Approximate values from a learned model for possibly hypothetical materials (not calculations)

## Sc4Si2S5O5 (P2, No. 3)
ML-r²SCAN with spin–orbit coupling results
valence-band spin-splitting energy: 0.01 meV

## ZnBeS2 (I-42d), (112) surface
ML-DFT-r2SCAN results
predicted surface bandgap E_g: 3.44 eV

## NaCaP (P-62m, No. 189)
ML-r²SCAN+rVV10 and r²SCAN results
electron polaron mass: 0.52 mₑ

## Mg3NiGa2Sn3 (C2, No. 5)
ML-DFT-r2SCAN results
ε_2^inter(2 eV): 31.5

## WSi2Ir (Ama2, No. 40)
ML-DFT-r2SCAN results
ε_2^inter(1.5 eV): 15.7

## orthorhombic La2TiO5 (001)/trigonal SrMg2Bi2 (10-11) junction
ML-r²SCAN+rVV10 with HSE06 band edges results
conduction band offset E_c(film) − E_c(substrate): 0.28 eV

## AlRh2B4 (Immm)
ML-DFT-r2SCAN results
ε_2^inter(3 eV): 13.5

## Y6H6LaCrO8Se (P-1, No. 2)
ML-r²SCAN+rVV10 results
average speed of sound: 3.73 km s⁻¹